Predictions of a model fitted to DFT for real and hypothetical materials (not simulated directly).

When the (001) facet of LiIn5Se8 (No. 111) is calculated with ML-DFT (r2SCAN), the surface energy is 0.25 J/m2.